Learned estimates of DFT results for known or invented materials (not simulated directly)

V4Te3 (Pnma) | ML-HSE06+D3 | predicted energy gap: 0.23 eV
NiCuSe₂O₈ (Cm, #8), (001) surface, from the bulk band edges | ML-HSE06 hybrid DFT | IP: 8.90 eV